Machine-learning estimates, not calculations

cubic CdTe, 1NN complex of Zr substituting for Cd with the Cl_i defect by ML-predicted HSE06 => binding energy when E_F lies at the conduction band's bottom 0.67 eV
HfZrO4 (Pc), Be occupying one Hf site as a nearest neighbour of As on the Hf sublattice, an ordered alloy by ML-estimated HSE06 => binding energy (positive if they attract) (between neutral defects) 3.23 eV
4H-SiC (P63mc), gallium atom occupying a silicon site paired with a N_i interstitial by estimated HSE06 => binding energy (positive if they attract) (Ga_Si(0) + N_i(+2) → Ga_Si–N_i(+2)) 1.15 eV
zinc-blende SiGe (F-43m), complex of an interstitial potassium atom and vanadium incorporated on the silicon sublattice, ordered alloy structure by ML-estimated DFT-HSE06 => pairing energy (positive if bound) for Fermi level in the middle of the gap 0.55 eV
zinc-blende GaSb, Te at a site normally held by Sb next to As on the Sb sublattice by ML-predicted HSE06 => binding energy (positive if they attract) (As_Sb(0) + Te_Sb(+1) → As_Sb–Te_Sb(+1)) 0.04 eV
wurtzite BeO, Ga-on-Be substitution immediately neighbouring a single Lu atom replacing Be by surrogate HSE06 => binding energy associated with Ga_Be(-1) + Lu_Be(+1) → Ga_Be–Lu_Be(0) 1.42 eV
α-Al2O3 (R-3c), Hf occupying one Al site with one Sn atom in place of a host Al atom as its nearest neighbour by surrogate HSE06 => defect-pair binding energy for Hf_Al(+1) + Sn_Al(+1) → Hf_Al–Sn_Al(+2) -0.41 eV
rutile TiO2, nearest-neighbour configuration of Ge on the Ti sublattice and Al occupying one Ti site by ML-HSE06 => charge-conserving binding energy for Al_Ti(-1) + Ge_Ti(0) → Al_Ti–Ge_Ti(-1) -0.05 eV